# A fitted model's guesses for possibly hypothetical materials

ML-r2SCAN run on Hf3Si2/AlN(0001) finished: interface energy per unit area = 2.2 J m-2
ML-r2SCAN run on tetragonal K2MoN5Zr3 in P4mm, #99 finished: incompressibility = 110 GPa
ML-r2SCAN run on Zr2(PO4)2(SO4) in Pc finished: average electron effective mass = 10 mₑ
ML-r²SCAN+rVV10 with HSE06 band edges run on P21/c Ba2TiO4(001) on C2/m Ga2O3(100) finished: valence-band edge of Ba2TiO4 above that of Ga2O3 = 1.1 eV
ML-r2SCAN run on SmAu2Si2 in I4/mmm finished: ΔE_f = -0.6 eV per atom
ML-r2SCAN run on hexagonal GeS7Sm3Tl in P6_3, #173 finished: ΔE_f = -1.7 eV per atom
ML-r2SCAN run on rhombohedral B2GaLuO6 in R-3, #148 finished: average electron effective mass = 0.7 mₑ
ML-r2SCAN run on crystalline Rh3Zr on an Al2O3 substrate, with 2 O/nm² at the interface (remark: a learned potential made the glass; this method failed a lab check) finished: Φ_m,eff = 4.6 eV
ML-r2SCAN run on MnC4N6 in P42/mnm, (001) surface finished: ionization energy = 6.3 eV
an ML model of the study of adsorption in HSE06 (starting from r²SCAN's structures) run on cubic AsPtSe(100) in P2_13, #198 finished: E_ad of H using HSE06 = -0.3 eV
ML-r2SCAN run on IrRh3Al2 in Cm finished: ΔE_f = -0.7 eV per atom
ML-r2SCAN run on ScNi2Ga/diamond(111) finished: interface energy per unit area = 2.8 J m-2